Crystal & Symmetry & Method & Remark & Predicted band gap [eV] \\
\hline
Sn2TeS6 & P-31m & ML-hybrid DFT (HSE06) & - & 1.4 \\
Rb$_{2}$Sc$_{2}$Si$_{6}$C$_{2}$O$_{13}$ & P$\bar{1}$, #2 & ML-GW (G₀W₀@r2SCAN) & - & 6.6 \\
MnGeBr4 & C2/m & ML-hybrid DFT (HSE06) & - & 3.3 \\
Ba$_{2}$Nb$_{2}$O$_{5}$ & Cmmm, #65 & ML-hybrid DFT (HSE06) & - & 0.0 \\
MgAl2V2S8 & Imm2 & ML-hybrid DFT (HSE06) & - & 1.3 \\
Dy$_{2}$GdO$_{4}$ & P$\bar{3}$m1, #164 & ML-hybrid DFT (HSE06) & 4f levels left out & 1.1 \\
LiTiSb$_{2}$O$_{7}$ & P2$_{1}$, #4 & ML-hybrid DFT (HSE06) & - & 1.7 \\
TlV5Se8 & P6/mmm & ML-hybrid DFT (HSE06) & - & 0.2 \\
Sr$_{7}$KCe$_{16}$O$_{48}$ & P$\bar{3}$1m, #162 & ML-hybrid DFT (HSE06) & - & 0.1 \\
Sm$_{3}$RuO$_{7}$ & C222$_{1}$, #20 & ML-DD-r2SCANH with spin-orbit coupling & 4f levels left out & 2.6 \\
Ag$_{2}$Sb$_{3}$S$_{2}$NF$_{18}$ & P4$_{1}$, #76 & ML-hybrid DFT (HSE06) & - & 4.1 \\
InBiS$_{2}$ & Pmma, #51 & ML-hybrid DFT (HSE06) & - & 0.0 \\
Cs$_{4}$V$_{6}$BCl$_{17}$ & P$\bar{4}$2$_{1}$m, #113 & ML-hybrid DFT (HSE06) & - & 2.1 \\
Ba$_{4}$HfGeO$_{8}$ & P$\bar{1}$, #2 & ML-hybrid DFT (HSE06) & - & 5.3 \\
BaAm(PO$_{4}$)$_{2}$ & C2/c, #15 & ML-hybrid DFT (HSE06) & - & 2.4 \\
LaScP$_{2}$ & R$\bar{3}$m, #166 & ML-hybrid DFT (HSE06) & - & 0.0 \\
SrTaCuRhO$_{6}$ & P2$_{1}$/c, #14 & ML-hybrid DFT (HSE06) & - & 2.5 \\
MnHf$_{2}$C$_{3}$ & Immm, #71 & ML-hybrid DFT (HSE06) & - & 0.0 \\
YRhBr6 & C2 & ML-hybrid DFT (HSE06) & - & 2.8 \\
Al16Se15Te & Cm & ML-DD-RSH-CAM with spin-orbit coupling & - & 2.3 \\
In$_{7}$AsP$_{6}$ & I$\bar{4}$m2, #119 & ML-hybrid DFT (HSE06) & - & 1.3 \\
Sr$_{2}$ZnRhO$_{6}$ & C2/m, #12 & ML-hybrid DFT (HSE06) & - & 1.3 \\
KAs & P$\bar{6}$2m, #189 & ML-hybrid DFT (HSE06) & - & 1.2 \\
Mg2Zn3SeTe4 & P21/c & ML-hybrid DFT (HSE06) & - & 2.5 \\
Li$_{2}$HgSnSe$_{4}$ & I$\bar{4}$2m, #121 & ML-HSE06+D3 & - & 1.9 \\
Tl$_{2}$Pt$_{3}$TiBr$_{12}$ & P$\bar{1}$, #2 & ML-GW (G₀W₀@HSE06) & - & 2.7 \\
Pd2AuNb3 & P-3m1 & ML-hybrid DFT (HSE06) & - & 0.0 \\
NaLiGeF$_{6}$ & Pnn2, #34 & ML-hybrid DFT (HSE06) & - & 8.8 \\
Sr$_{2}$SiSe$_{4}$ & I$\bar{4}$, #82 & an ML model of an optimally tuned hybrid with spin-orbit coupling & - & 4.0 \\
CrCdGaAs2Se2 & P3m1 & ML-evGW0 & - & 0.7 \\
Fe$_{6}$LaGa$_{2}$Ir$_{3}$O$_{18}$ & P$\bar{3}$1m, #162 & ML-hybrid DFT (HSE06) & - & 1.5 \\
F5 Ho1 K2 & Pnma & ML-hybrid DFT (HSE06) & 4f levels left out & 9.2 \\